Task: estimate the ML-r²SCAN result for a (121)-oriented surface of kesterite SnZnNa2S4.
Answer: surface energy σ 0.5 J/m^2

Task: estimate the ML-r2SCAN with HSE06's shift result for amorphous Fe80Ni20 oxynitride with 60% N (remark: a learned potential made the glass; this method failed a lab check).
Answer: predicted band gap energy by the Tauc method 2.8 eV

Task: estimate the ML-r2SCAN+rVV10 with HSE06 band edges result for a Fd-3m LaPt2 (111)/P6_3/mmc K3Sb (10-10) stack (remark: this method failed a lab check).
Answer: n-type Schottky barrier -0.2 eV

Task: estimate the ML-r2SCAN+rVV10 result for a-Ga21Se22Si35Te22 (remark: a learned potential made the glass).
Answer: density (d) 4.2 g/cm³

Q: What does ML-HSE06 give for a (001)-oriented surface of Y3O4 (C2/m) (from the bulk band edges)?
A: The valence band maximum below the vacuum level is 3.7 eV.

Task: estimate the ML model of a dielectric-dependent hybrid + SOC result for the junction between β-In2O3 and β-(Al0.375Ga0.625)2O3, strained to β-Ga2O3 (001) (remark: this method failed a lab check).
Answer: VBO (β-In2O3 relative to β-Al0.75Ga1.25O3) 0.5 eV

Q: What does ML-r2SCAN+rVV10 with HSE06 band edges give for the H(i) defect in ordered CdTe0.25Se0.75 (R3m) (in the growth that favours it most) (remark: further charges may be stable)?
A: The energy of defect formation with the Fermi level at the gap centre is 1.6 eV.

Q: What does ML-r²SCAN give for W4PtRuNiTa10 (C2/m)?
A: The plasma energy is 3.4 eV.

Task: estimate the ML-r²SCAN result for a (21-30)-oriented surface of PbPrBi (P6_3/mmc).
Answer: E_vac − E_F 3.7 eV

Q: What does ML-r2SCAN+rVV10 with HSE06 band edges give for Fm-3m TiN(100) on R-3c LaAlO3(0001), fit 2 (remark: this method failed a lab check)?
A: The n-type Schottky barrier is 0.5 eV.

Task: estimate the ML-BEEF-vdW, on RPBE's structures result for a (131)-oriented surface of Al2PtTh (Cmcm).
Answer: BEEF-vdW adsorption energy of OH -1.9 eV

Q: What does ML-r²SCAN give for Ni9ZrSc2 (R-3m)?
A: The plasma energy is 2.9 eV.

Task: estimate the ML-r²SCAN result for Rh3TaGe3 (Pm).
Answer: plasma energy 2.9 eV

Q: What does ML-r2SCAN+rVV10 give for a (0001)-oriented surface of PdMg2Si (R3m)?
A: The surface energy σ is 0.9 J/m^2.

Task: estimate the ML-r²SCAN result for the (110) surface of YAlO3 (Pmc21).
Answer: valence band maximum below the vacuum level 6.3 eV

Task: estimate the ML-r²SCAN result for Au2UCeNa2S6 (P2_1/m).
Answer: plasma energy 0.6 eV

Q: What does ML-r²SCAN give for a crystalline Zr3TiN4/Al2O3 gate stack (remark: a learned potential made the glass; this method failed a lab check)?
A: The effective work function is 3.1 eV.

Task: estimate the ML-r2SCAN+U result for V2MnAg2O7 (P-42_1m).
Answer: predicted band-gap energy 2.1 eV

Q: What does ML-DD-RSH-CAM give for S vacancy in Y2S3 (Fddd) (remark: further charges may be stable)?
A: The donor level (+1/0) above E_v is 2.9 eV.

Q: What does ML-r2SCAN+rVV10 with HSE06 band edges give for P-3m1 Nd2O2Se (0001) deposited on Pmc2_1 ScAlN2 (100) [wurtzite (11-20)] (remark: 4f levels left out)?
A: The VBO (Nd2O2Se relative to ScAlN2) is 0.1 eV.

Q: What does ML-r²SCAN give for Ca3Co6Cu6Sb4As3 (P-6m2)?
A: The bulk modulus B is 95 GPa.

Task: estimate the ML-r2SCAN+U result for AgCuLiF6 (P42nm).
Answer: predicted band-gap energy 0.7 eV

Q: What does ML-r2SCAN+rVV10 give for the PtSi (011)/Sb (0001) interface (remark: this method failed a lab check)?
A: The ideal work of separation is 0.9 J/m^2.

Task: estimate the ML-r2SCAN+rVV10 with HSE06 band edges result for a C2/m CuAl (001)/F-43m VFeSb (110) stack (remark: this method failed a lab check).
Answer: n-type Schottky barrier 0.7 eV